Estimated by a model fitted to DFT

Compound; Symmetry; System; Functional; Result
diamond cubic Si; Fd-3m; interstitial N next to interstitial vanadium (V, which isn't a vacancy); ML-estimated HSE06; binding energy (positive if they attract) (Fermi level at the valence band's top) 1.2 eV
monoclinic HfO2; -; copper atom at an interstitial site beside substitutional fluorine on the oxygen sublattice; ML-predicted HSE06; binding energy, neutral complex from neutral partners 1.45 eV